Crystal & Space group & Case & Theory & Remark & Result \\
\hline
amorphous Si0.9Ta0.1O1.73N0.21 & - & - & an ML model of a learned potential & - & mass density 2.85 g/cm³ \\
Al8AgP2 & C2/m & - & ML-DFT (r2SCAN) & - & enthalpy of formation -0.09 eV per atom \\
LaCd2 & P6/mmm & (30-31) facet & ML-DFT (r2SCAN) & - & workfunction 3.18 eV \\
amorphous Si59Mo35Y6 oxynitride with 40% N & - & - & ML-DFT (r2SCAN) & a learned potential made the glass & energy of formation -2.03 eV per atom \\
Na2Hf7PCN6 & P-6m2 & - & ML-OFR2 & - & predicted bandgap 0.00 eV \\
amorphous As32Te23Se45 (at.%) & - & - & ML-DFT (r2SCAN) & a learned potential made the glass & static dielectric constant 15.8 \\
Tb3Pd3Ga8 & Cmcm & - & ML-DFT (r2SCAN) & - & ħω_p (r²SCAN) 3.05 eV \\
CoPbSi & F-43m & (100) facet & ML-DFT (LDA) & - & workfunction 4.31 eV \\
MoTeO & Pnma & - & ML-DFT (r2SCAN) & - & G-modulus 27.5 GPa \\
ScIn6N7 & P63 & - & ML-DFT (r2SCAN) & - & predicted bandgap 0.68 eV \\
YbI3 & R-3 & (10-11) surface, from the bulk band edges & ML-hybrid DFT (HSE06) & - & VBM depth below vacuum 7.29 eV \\
La2O2Te & I4/mmm & - & ML-r2SCANh & - & total (electronic + ionic) dielectric constant 21.2 \\